A fitted model's guesses for materials that may not exist (not simulated directly).

AuZnGaSe3 (Cm, no. 8) (absolute temperature 300 K) was studied in ML-r2SCAN+rVV10, where its median mean free path (MFP) of heat-conducting phonons equals 8.0 nm.

Within ML-r2SCAN meta-GGA, ScNiZn3 (Pm-3m, no. 221) is found to have a reflectivity (650 nm) of 61.0 %.

K2Rb2Tl3GaCl16 (P-1) was studied in ML-r2SCAN meta-GGA, where its non-SOC r2SCAN band gap equals 2.45 eV.

CaBaF4 (I41/amd) was studied in ML-r2SCAN meta-GGA, where its Debye temperature equals 337 K.